The numbers that follow are not calculations or measurements: all are machine-learned estimates of what the specified method would give. Some random noise has been added.

With ML-DFT-HSE06, the Eb (isolated defects minus complex) for neutral defects for the S_P–Ag_i pair in zincblende gallium monophosphide is about 0.17 eV.
For the binding energy (positive if they attract) (between neutral defects) of a silicon monovacancy adjacent to a gallium atom occupying a silicon lattice site (V_Si–Ga_Si) in zirconium orthosilicate (ZrSiO4) (I41/amd), ML-DFT-HSE06 yields about -0.09 eV.
With exchange and correlation described by ML-DFT-HSE06, the pairing energy for neutral pair from neutral constituents (positive means attraction) for a Bi–B defect pair (Bi_{N}–B_{i}) in 2H-aluminium nitride is 0.8 eV.
The ML-DFT-HSE06 result for the association energy for neutral pair from neutral constituents (energy released on pairing) of a S–Au defect pair (S_N–Au_i) in hexagonal boron nitride is 4.0 eV.
Entry for a vacant Ga site paired with Ag incorporated on the Zn sublattice in InGaZnO4 (P2/m, No. 10, alloy in an ordered configuration): ML-DFT-HSE06 E_b for neutral defects (positive = bound) = 1.25 eV.
If you need the E_bind (neutral defects, positive means attraction) for C on Ga's site next to La on Ga's site in wurtzite GaN (P63mc), ML-DFT-HSE06 gives about 2.0 eV.
Method: ML-DFT-HSE06; property: pairing energy for neutral defects (isolated defects minus complex); structure: Au on Y's site next to Ga on Y's site in cubic Y2O3 (Ia-3); value: 0.4 eV.
Question: For the complex formed by a Sc interstitial and a Cr interstitial (Scᵢ–Crᵢ) in rock-salt magnesium monoxide, what is the binding energy Eb (isolated defects minus complex) for neutral defects in ML-DFT-HSE06? Answer: about 4.1 eV.
In the ML-DFT-HSE06 description of a Si_Ga-Al_i pair in CuAu-type In0.5Ga0.5As (alloy in an ordered configuration), the pair binding energy (neutral defects, isolated defects minus complex) is 0.3 eV.
Our ML-DFT-HSE06 estimate of the neutral-state binding energy for Ge on the Mo sublattice and substitutional Mn on the Mo site in adjacent positions in the monolayer MoSe$_{2}$ lattice is 1.15 eV.
The value we adopt for the ML-DFT-HSE06 binding energy (positive if they attract) (between neutral defects) of interstitial Au next to interstitial Ru in cubic Sc2O3 (Ia-3) is 2.8 eV.
